To the reader: each result here is what a machine-learned model estimates the named functional would give, not a calculation or measurement. Some random noise has been added.

[estimated r2SCAN+rVV10] The impurity-modified work of separation for a film of Ir(001) on LaAlO3(11-20) (rhombohedral perovskite structure) with O at an areal density of 3.3 nm^-2 at the interface (remark: this method failed a lab check: a work of adhesion's change between two substrates) is 2.4 J/m2.
The value we adopt for the estimated r2SCAN+rVV10 relaxed film-substrate work of separation of the La(111)/Ti-ended TiB2(0001) (aluminium diboride structure) boundary decorated with 6.3 atoms/nm² of C (remark: this method has passed no lab check, and failed one on pairs that react) is 4.1 J/m2.
Going by estimated r2SCAN+rVV10, the separation energy per unit area (after relaxation, impurity kept on the side that minimizes the energy) for V(110)/LiTaO3(10-10) (lithium niobate structure) with a sheet density of 1.2e15 Ti atoms per cm² between film and substrate (remark: this method failed a lab check: a work of adhesion's change between two substrates) should be about 2.74 J/m2.
Note that the estimated r2SCAN work of separation after relaxation for the Pd(001)/NbN(001) (rock salt structure) interface with 3/4 ML of F (remark: not checked against measurements) is 0.3 J/m2.
Q: What is the estimated r2SCAN+rVV10 relaxed separation work (lower of the values for leaving the impurity on the film or on the substrate) for TiN(001) on M′-fergusonite-type YTaO4(010) with 3.7e14 S atoms per square centimetre between them (remark: this method failed a lab check: a work of adhesion's change between two substrates)? A: about 0.33 J/m2.
At the estimated r2SCAN level, the separation energy per unit area (after relaxation, impurity kept on the side that minimizes the energy) for Al3Sc(111)/Zr-ended ZrB2(0001) (aluminium diboride structure) with 2.7 atoms of C per square nanometre between film and substrate (remark: not checked against measurements) is 3.46 J/m2.
The value we adopt for the estimated r2SCAN+rVV10 relaxed separation work of the Al3Sc(111)/SiO2(001) (α-cristobalite structure) interface after the addition of N at a dose of 7.0e14 cm^-2 (remark: this method failed a lab check: a work of adhesion's change between two substrates) is 3.0 J/m2.
For the work of separation (relaxed separated slabs minus the joined interface, per unit area, with the impurity on its preferred side) of Sb(0001)/LaPO4(010) (monazite structure) with Cr impurities at 2.3e14 cm⁻² between film and substrate (remark: this method failed a lab check: a work of adhesion's change between two substrates), estimated r2SCAN+rVV10 yields 0.40 J/m2.
When Ti(0001) on WC-ended ζ-Fe2N-type W2C(110) with 1.1e15 atoms/cm² of O trapped beneath the film (remark: this method has passed no lab check, and failed one on pairs that react) is treated with estimated r2SCAN+rVV10, the relaxed work of separation is about 3.9 J/m2.
Result for the interface between AgMg(110) and MoB2(10-14) (rhombohedral MoB2 structure) containing 1.1e15 atoms/cm² of Cl (remark: this method has passed no lab check, and failed one on pairs that react), estimated r2SCAN+rVV10 level, relaxed separation energy per unit area: about 0.7 J/m².
Within the estimated r2SCAN+rVV10 approximation, the impurity-modified work of separation for Ir(001) on Li2SiO3(100) (lithium metasilicate structure) with 4.0 N atoms per square nanometre where the two meet (remark: this method failed a lab check: a work of adhesion's change between two substrates) takes the value 0.5 J/m².
